Machine-learning estimates, not calculations

Ba on Ge's site next to interstitial K in rutile GeO2 [P42/mnm] was studied in ML-estimated hybrid DFT (HSE06) (remark: shallow levels aren't counted), where its transition level above valence band (+1/0) equals 1.07 eV. Within ML-estimated hybrid DFT (HSE06), Be on In's site next to Be on In's site in bixbyite In2O3 [Ia-3] is found to have a binding energy (positive if they attract) (Be_In(+1) + Be_In(+1) → Be_In–Be_In(+2)) of 1.02 eV. Within surrogate hybrid DFT (HSE06), Ni in an interstitial position paired with a substitutional Si impurity at the B site in hexagonal BN is found to have a binding energy (positive if they attract) (Fermi level at the valence band's top) of -1.36 eV. Within ML-hybrid DFT (HSE06), S on N's site next to interstitial Ni in wurtzite GaN [P63mc] (remark: shallow levels aren't counted) is found to have a transition level above valence band (+3/+2) of 0.23 eV.